Machine-learning estimates, not calculations

{"formula": "Pm-3m BaNbO3(111) on Pna21 ZnCl2(010)", "xc": "ML-r²SCAN+rVV10", "remark": "this method failed a lab check: work of separation", "work of separation [J/m²]": 1.7}